Predictions of a model fitted to DFT for possibly hypothetical materials (not calculations)

* triclinic Ge3N8ScTh3 [P1], N antisite on the Sc site, at the chemical potential limit most favorable to the defect: ML-r2SCAN with HSE06 band edges (remark: further charges may be stable) defect formation energy at mid-gap 5.06 eV
* hexagonal Bi2Ge3O9 [P63/m], Nb dopant on a Ge site, at the chemical potential limit most favorable to the defect: ML-r2SCAN with HSE06 band edges (remark: further charges may be stable) defect formation energy at mid-gap 1.05 eV
* orthorhombic CuInSe3Zr [Cmcm], N dopant on a Se site, at the chemical potential limit most favorable to the defect: ML-r2SCAN with HSE06 band edges (remark: further charges may be stable) defect formation energy at mid-gap 1.18 eV
* Mg2TiO4 [P4122], interstitial Cl, in the growth that favours it most: ML-r2SCAN with HSE06 band edges (remark: further charges may be stable) defect formation energy at mid-gap 4.69 eV